Estimated by a model fitted to DFT

{"formula": "P63/mmc Ti2AlC(0001) on I41/amd Mg2NF(101)", "xc": "surrogate r²SCAN+rVV10", "remark": "this method failed a lab check: work of separation", "W_sep [J/m^2]": 1.4}
{"formula": "film of tetragonal FePt(101) on cubic RbF(100)", "xc": "surrogate r²SCAN+rVV10", "remark": "this method failed a lab check: work of separation", "W_sep [J/m^2]": 0.4}
{"formula": "film of hexagonal Mg(10-11) on fcc Cu(100)", "xc": "surrogate r²SCAN+rVV10", "W_sep [J/m^2]": 2.4}
{"formula": "film of cubic ScPdSb(110) on cubic PbSe(100)", "xc": "surrogate r²SCAN+rVV10", "W_sep [J/m^2]": 1.2}
{"formula": "film of tetragonal TaP(001) on cubic CaSe(100)", "xc": "surrogate r²SCAN+rVV10", "remark": "this method failed a lab check: work of separation", "W_sep [J/m^2]": 1.5}
{"formula": "film of hexagonal LaGa2(10-12) on L12 VRh3(100)", "xc": "surrogate r²SCAN+rVV10", "W_sep [J/m^2]": 3.4}
{"formula": "film of cubic YB12(110) on monoclinic Hf2Te(001)", "xc": "surrogate r²SCAN+rVV10", "W_sep [J/m^2]": 2.2}
{"formula": "film of trigonal TiTe2(0001) on MAX-phase Zr2InN(10-10)", "xc": "surrogate r²SCAN+rVV10", "W_sep [J/m^2]": 1.1}
{"formula": "film of α-Ti3SiC2(0001) on kagome CoSn(0001)", "xc": "surrogate r²SCAN+rVV10", "W_sep [J/m^2]": 4.7}
{"formula": "film of bcc Na(111) on GaSe(0001) (P6_3/mmc)", "xc": "surrogate r²SCAN+rVV10", "remark": "this method failed a lab check: work of separation", "W_sep [J/m^2]": 0.5}
{"formula": "film of fcc Cu(111) on hexagonal Ti(10-10)", "xc": "surrogate r²SCAN+rVV10", "W_sep [J/m^2]": 3.8}
{"formula": "film of cubic Li2Se(110) on orthorhombic RbO(011)", "xc": "surrogate r²SCAN+rVV10", "W_sep [J/m^2]": 0.2}
{"formula": "film of hexagonal Co(10-11) on tetragonal Rb2CaH4(001)", "xc": "surrogate r²SCAN+rVV10", "remark": "this method failed a lab check: work of separation", "W_sep [J/m^2]": 0.9}
{"formula": "Pt(001)/WC-terminated ζ-Fe2N-type W2C(110)", "xc": "surrogate r²SCAN+rVV10", "remark": "this method has passed no lab check, and failed one on pairs that react", "W_sep [J/m^2]": 4.8}
{"formula": "film of rhombohedral Ni3Se2(10-11) on rhombohedral CuFeO2(01-12)", "xc": "surrogate r²SCAN+rVV10", "remark": "this method failed a lab check: work of separation", "W_sep [J/m^2]": 0.8}
{"formula": "film of bcc W(110) on orthorhombic ScSi(111)", "xc": "surrogate r²SCAN+rVV10", "W_sep [J/m^2]": 4.4}